(110) Al₃₂As₇P₂₄Cl surface (P4̄3m) by ML-r²SCAN → surface energy 0.93 J/m²
gallium sesquioxide (C2/m), Mn_Ga defect, optimal growth conditions for forming the defect by ML-r2SCAN with HSE06 band edges (remark: further charges may be stable) → formation energy with Fermi level in mid gap 0.28 eV
Cu(111) bonded to BeO(112̄0) by ML-r2SCAN+rVV10 with HSE06 band edges → electron barrier 5.15 eV
BeTe(001)–TaNi₂Ga interface by ML-r2SCAN with HSE06 band edges (remark: this method failed a lab check) → electron barrier 1.97 eV
Co₂HfSn (Fm3̄m) by ML-r²SCAN (remark: without LO-TO splitting) → highest zone-center phonon frequency 202 cm⁻¹
Pm-3m RbGeI3(100) on Fm-3m NiO(100) by ML-r2SCAN+rVV10 with HSE06 band edges → valence offset (film less substrate) 1.30 eV
Sc2OS2 (Cmc21), (150) surface, from the bulk band edges by ML-r²SCAN → ionization potential 6.03 eV
amorphous Ge37Sb22Al41 by ML-r2SCAN+rVV10 (remark: a learned potential made the glass) → Young's modulus 72 GPa
amorphous Se68Mg18Al14 oxide by ML-r²SCAN (remark: a learned potential made the glass) → formation energy -1.91 eV/atom
(100) HgZnS₂ surface (Pmn2₁), from the bulk band edges by ML-HSE06 → ionization potential 6.18 eV
Fe₆SnSi (P4/mmm) by ML-r²SCAN → formation energy -0.02 eV per atom
(110) BeSiSbP surface (I2₁2₁2₁) by ML-r²SCAN → surface energy 0.90 J/m²
Si₂N₂O(110) [Cmc2₁] covered by Co(111) [Fm3̄m] by ML-r2SCAN+rVV10 with HSE06 band edges (remark: this method failed a lab check) → electron barrier 4.01 eV
a-Ta₀.₆P₀.₄O₂.₅ deposited on 4H-SiC by ML-r2SCAN with hybrid band edges (remark: a learned potential made the glass; this method failed a lab check) → electron barrier 1.23 eV
Li₂O(111) [Fm3̄m] grown on InSe(0001) [R3m] by ML-r2SCAN+rVV10 (remark: this method failed a lab check) → work of separation 0.27 J/m²
InSn₂Bi (R3m) by ML-r2SCAN+rVV10 → plasma frequency 7.51 eV
Cu₂BeSiTe₂S₂ (Fmm2) by ML-r²SCAN → static dielectric constant 10.8
Sr₂Al₂Se₅ (Pnma) by ML-r2SCAN+rVV10, without spin-orbit coupling, over all directions → mean electron effective mass 0.43 electron masses
Cs₄CrBi₃Cl₁₅ (Pna2₁) by ML-r2SCAN+U+rVV10 → hole mass 12.3 m_e
YZn₁₀Ga₃SiNi₂ (P3̄m1) by ML-r²SCAN → mean linear thermal expansion at 300 K 17.4 ppm/K
NaY₂TiTlF₁₂ (Cmcm) by ML-r²SCAN → electronic permittivity 2.41
YScO₂Se (P2₁/m), vanadium replacing scandium, optimal growth conditions for forming the defect by ML-r2SCAN with HSE06 band edges (remark: further charges may be stable) → formation energy with Fermi level in mid gap 0.81 eV
RhAl₄Ge (I4₁/amd) by ML-r²SCAN → formation energy -0.45 eV per atom
Mo₄Ir₂Al₃C₃ (C2/c) by ML-r²SCAN → estimated band gap 0.00 eV
Mg3Sb2 (P-3m1) by ML-HSE06 → electronic permittivity 11.3
arsenopyrite iron arsenide sulfide, P_S defect by ML-r2SCAN with HSE06 band edges (remark: further charges may be stable) → transition level above valence band (0/-1) 0.54 eV
amorphous Sb12Ge12Se40S36 by ML-r2SCAN with HSE06's shift (remark: a learned potential made the glass; this method failed a lab check) → estimated Tauc gap 1.75 eV
InMoO₄(O₂) (Imm2), at T = 300 K by ML-r²SCAN → isotopically pure lattice thermal conductivity 2.27 W/(m K)
Sn(100) bonded to TaSi₂(0001) by ML-r2SCAN+rVV10 (remark: this method failed a lab check) → work of separation 2.03 J/m²
nickel cobalt oxide (Pmmn) by ML-r2SCAN+U → formation energy -1.21 eV per atom
Ni₃HgIn₂ (P3̄) by ML-r2SCAN, quasi-harmonic to first order → mean linear thermal expansion at 300 K by r2SCAN 16.4 10⁻⁶/K
FeSi(100) [P2₁3] covered by MoO₂(101̄) [P2₁/c] by ML-r2SCAN+rVV10 with HSE06 band edges (remark: this method failed a lab check) → electron barrier 0.83 eV